Predictions of a model fitted to DFT for materials that may not exist (not simulated directly)

When Cu2HgSnTe4 [Pnma] is calculated with ML-r2SCAN, the μ0M is 0.001 T.